* antifluorite Mg2C, C_i center: ML-HSE06 (remark: further charges may be stable) transition level above valence band (0/-1) 1.29 eV
* titanium tungsten carbide (TiW3C4) in P-6m2, (10-12) surface: ML-r2SCAN surface energy 3.50 J/m²
* crystalline HfZr/a-Al2O3 interface, with 4.5 O/nm² at the interface: ML-r2SCAN (remark: a learned potential made the glass) unrelaxed work of separation 2.83 J/m²
* V3Ni20P6 in P63/mcm: ML-r2SCAN plasma frequency 1.67 eV
* BaxSr1−xZrO3 (x = 0.5)/PbSnO3 heterojunction (substrate: PbSnO3(001)): an ML model of a dielectric-dependent hybrid + SOC (remark: this method failed a lab check) hole barrier from the first layer into the second -0.99 eV
* ML InSe contacted by NiTe2: ML-r2SCAN+rVV10 unrelaxed work of separation 0.27 J/m²
* LaScO3/LaAlxLu1−xO3 (x = 0.75) heterojunction (substrate: CaTiO3(001)): an ML model of a dielectric-dependent hybrid + SOC (remark: this method failed a lab check) hole barrier from the first layer into the second -0.13 eV
* rubidium molybdenum oxide (Rb2MoO4) in Fd-3m, (100) surface: ML-r2SCAN ionization energy 5.85 eV
* RbNaCd2Cu2S4 in P-1: ML-G0W0 with spin-orbit coupling predicted band gap 2.11 eV
* K2NaNb3B6O18 in P21/m, (001) surface: ML-r2SCAN ionization energy 6.52 eV
* strontium zinc praseodymium germanide (Sr2ZnPr4Ge3) in P-4m2: ML-r2SCAN (remark: 4f levels left out) predicted band gap 0.00 eV
* crystalline Ta3In on amorphous Al2O3 with 2 O/nm² between them: ML-r2SCAN (remark: a learned potential made the glass; this method failed a lab check) effective work function 3.98 eV
* amorphous Hf88Ta9Al3 oxide: ML-r2SCAN with HSE06's shift (remark: a learned potential made the glass; this method failed a lab check) predicted Tauc gap 5.16 eV
* Hf3C2N in Immm: ML-r2SCAN phonon-limited resistivity at 300 K 11.4 μΩ cm
* bismuth osmium oxide (Bi2OsO6) in C2/c, (11-1) surface: ML-r2SCAN surface energy 0.47 J/m²
* chromium silicide (Cr5Si) in I41/amd: ML-r2SCAN shear modulus 122 GPa
* Te0.53Si0.24Ge0.23 glass: ML-r2SCAN+rVV10 (remark: a learned potential made the glass) density 4.73 g/cm³
* In0.5625Al0.25Ga0.1875As/InAs heterojunction (substrate: InP(001)): ML-HSE06 + SOC (remark: this method failed a lab check) hole barrier from the first layer into the second -0.27 eV
* Al5Tl3As8 in R3: ML-r2SCAN static dielectric constant 15.2
* CsTeF4 in P4/nmm, (001) surface, from the bulk band edges: ML-r2SCAN+U ionization energy 4.96 eV
* gadolinium yttrium chromium selenide (Gd7YCr8Se24) in I-4c2: ML-r2SCAN predicted band gap 0.32 eV
* ZrC(001)–Al(111) interface: ML-r2SCAN+rVV10 (remark: this method failed a lab check) work of separation 2.09 J/m²
* strontium calcium zinc germanide (SrCaZn2Ge2) in P-3m1: ML-PBEsol bulk modulus 54 GPa
* CaMgP2Se6 bilayer: ML-r2SCAN+rVV10 (remark: this method failed a lab check) work of separation 0.222 J/m²
* RhPb2/Si(001) interface, with segregated Pt: ML-r2SCAN with HSE06 band edges (remark: this method failed a lab check) electron barrier 0.68 eV
* Ga0.54In0.31Zn0.1Sn0.05O1.48 glass: ML-r2SCAN+rVV10 (remark: a learned potential made the glass) formation energy -1.88 eV/atom
* barium iron aluminum selenide (BaFeAlSe4) in P4/nbm, (100) surface, from the bulk band edges: ML-HSE06 ionization energy 6.48 eV
* F2Mg3AgGe4 in P-4m2, Ag and Ge on each other's sites, charge: 0: ML-r2SCAN energy to exchange two nearby atoms 0.05 eV
* lead nickel oxide (PbNi37O38) in R-3: ML-r2SCAN+U hole mass 3.9 m_e
* Sr2Se4CuSi3 in P-4m2: ML-r2SCAN plasma frequency 3.49 eV
* manganese cobalt silicide (Mn2Co3Si) in P63/mmc: ML-PBEsol bulk modulus 208 GPa
* Ti3O4 in Pnma: ML-HSE06 electronic permittivity 11.5